# Output of a DFT surrogate for materials that may not exist (not first-principles results)

At the ML-r2SCAN meta-GGA level, a neutral O vacancy defect in KBiO4 [I4_1/a] (O-rich conditions) shows a defect formation energy of 0.03 eV.